Surrogate-model predictions

crystal, case, functional, remark, (0/-1) level measured from the valence band maximum [eV]
sapphire (Al2O3), Li on Al's site next to W on Al's site, ML-estimated HSE06, shallow levels aren't counted, 4.33